ML-r²SCAN predicts that NiW amorphous alloy (atomic ratio Ni:W = 67:33) (remark: a learned potential made the glass) has a formation energy per atom of 0.15 eV per atom.
ML-r²SCAN gives CdGeSb2O8 (C2/c, monoclinic) an electronic contribution to the dielectric constant of 4.11.
ML-r²SCAN predicts that PuNa3Li2O6 (C2/m, monoclinic) has a m$_{e}$* of 11.3 m0.
ML-HSE06+SOC predicts that GaSb/Hg0.5625Cd0.4375Te on ZnTe(001) (remark: this method failed a lab check) has an electron barrier from the first layer into the second layer of -0.52 eV.
ML-r²SCAN gives MoAlW amorphous alloy (atomic ratio Mo:Al:W = 71:20:9) (remark: a learned potential made the glass) a mass density of 9.43 g/cm³.
ML-HSE06+SOC predicts that the Al$_{x}$Ga$_{1-x}$N (x = 0.9375)–In$_{x}$Ga$_{1-x}$N (x = 0.1875) heterointerface, strained to AlN (0001) (remark: this method failed a lab check) has a hole barrier from the first layer into the second layer of -1.13 eV.
ML-r²SCAN predicts that amorphous Ni55Co27Ta18 (remark: a learned potential made the glass) has a formation energy per atom of -0.03 eV per atom.
ML-HSE predicts that V vacancy in Ni2V2O7 (C2/c) (remark: further charges may be stable) has a donor level (+/0) above E$_{v}$ of 1.29 eV.
ML-HSE gives triclinic C$_{8}$H$_{16}$Cl$_{5}$NbO$_{2}$ (P-1, triclinic) an estimated energy band gap of 3.46 eV.
ML-HSE predicts that monoclinic Sn$_{2}$ZnAu$_{2}$ (P2$_{1}$/m, monoclinic) has an estimated energy band gap of 0.00 eV.
ML-r²SCAN gives a pair of Cu_Mo and Mo_Cu antisite defects in triclinic MoCuO$_{4}$ (P-1, triclinic) (charge: 0) an antisite pair formation energy (nearby sites) of 3.17 eV.
ML-r2SCAN with HSE06 band edges predicts that CuS$_{2}$ on N-terminated diamond(001) (remark: this method failed a lab check) has a Schottky barrier height for electrons of 3.07 eV.
ML-r²SCAN predicts that a-Sn$_{19}$Ge$_{12.3}$Zr$_{2}$O$_{66.7}$ (remark: a learned potential made the glass) has a total dielectric constant (electronic + ionic) of 12.5.
ML-r²SCAN predicts that the (1 0 0) cubic Nd$_{3}$Sb$_{2}$Se$_{5}$ surface (Fm-3m, cubic) has a vacuum work function of 4.18 eV.
ML-r²SCAN gives FeYAlB amorphous alloy (atomic ratio Fe:Y:Al:B = 61:21:11:7) (remark: a learned potential made the glass) a formation energy per atom of 0.03 eV per atom.
ML-r2SCAN+U predicts that triclinic CoSc$_{3}$As$_{4}$O$_{16}$ (P1, triclinic) has a m$_{e}$* of 38 m0.
ML-r2SCAN+D3 gives amorphous Si28Se55S17 (remark: a learned potential made the glass) an estimated electronic band gap ignoring tail states of 2.40 eV.
ML-DD-r2SCANH with spin-orbit coupling predicts that monoclinic AlScYLaO$_{6}$ (Pc, monoclinic) has an estimated energy band gap of 7.42 eV.
ML-r²SCAN predicts that tetragonal Ga$_{7}$Pr$_{2}$Ge (P4mm, tetragonal) has an E$_{f}$ of -0.49 eV per atom.
an ML model of a dielectric-dependent hybrid+SOC gives the β-Al$_{1.5}$In$_{0.25}$Ga$_{0.25}$O$_{3}$–β-Al$_{x}$In$_{1-x}$GaO$_{3}$ (x = 0.75) heterointerface, strained to β-AlIn$_{0.25}$Ga$_{0.75}$O$_{3}$ (−201) (remark: this method failed a lab check) an electron barrier from the first layer into the second layer of -0.48 eV.
ML-r2SCAN+rVV10 gives a-Nb$_{18.5}$Si$_{9.1}$Te$_{2.7}$O$_{69.7}$ (remark: a learned potential made the glass) a formation energy per atom of -2.73 eV per atom.
ML-r²SCAN gives triclinic YbPbBa$_{2}$O$_{6}$ (P-1, triclinic) a hole effective mass m$_{p}$* of 2.44 m0.
ML-r²SCAN predicts that rhombohedral Au$_{4}$PtPd$_{7}$Sr$_{8}$ (R3m, rhombohedral) has an estimated energy band gap of 0.00 eV.
ML-r2SCAN+rVV10 gives a-AlTeSe (atomic ratio Al:Te:Se = 11:56:33) (remark: a learned potential made the glass) a Young's modulus (Y) of 19.7 GPa.